# Output of a DFT surrogate (not calculations)

KBaPO4 in Pnma by ML-r²SCAN (remark: without LO-TO splitting) → highest Γ-point phonon frequency 1073 1/cm
Cd3Ti on amorphous ZrO2 by ML-r²SCAN (remark: a learned potential made the glass; this method failed a lab check) → metal gate effective work function 3.76 eV
trigonal Al<sub>2</sub>MgCu<sub>2</sub> in #157, (10-10) facet by ML-r²SCAN → vacuum work function 3.85 eV
tetragonal Ti<sub>4</sub>AuC<sub>2</sub> in #141 by ML-r²SCAN → predicted bandgap energy 0.00 eV
amorphous Bi24Te63Se13 by ML-r²SCAN (remark: a learned potential made the glass) → static relative permittivity 36.3
La2Mg6CuSn2 in P-4, (111) surface by ML-r²SCAN → vacuum work function 3.50 eV
SrMnMoO6 in P312 by ML-HSE → predicted bandgap energy 3.32 eV
triclinic Na<sub>2</sub>Ba<sub>2</sub>UO<sub>2</sub>Se<sub>4</sub> in #2, Ba–Na antisite pair, charge: 0 by ML-r²SCAN → ΔE for site exchange of a nearby atom pair 0.80 eV
orthorhombic KCaNi<sub>4</sub>P<sub>4</sub> in #38 by ML-r2SCAN+rVV10 → bulk modulus B 70 GPa
tetragonal BaZn<sub>3</sub>Sb<sub>2</sub>As<sub>6</sub> in #83 by ML-r²SCAN → Drude plasma frequency 1.06 eV
CdTe/In<sub>0.5625</sub>Al<sub>0.375</sub>Ga<sub>0.0625</sub>Sb interface grown on In<sub>0.6875</sub>Al<sub>0.3125</sub>Sb(001) by ML-HSE06 + spin-orbit coupling (remark: this method failed a lab check) → barrier height for holes going from CdTe to In<sub>0.5625</sub>Al<sub>0.375</sub>Ga<sub>0.0625</sub>Sb -0.55 eV
monoclinic CaAl<sub>2</sub>Ge<sub>2</sub>O<sub>8</sub> in #14, antisite aluminum on the germanium sublattice by ML-HSE (remark: further charges may be stable) → (+1/0) level relative to the valence band maximum 0.48 eV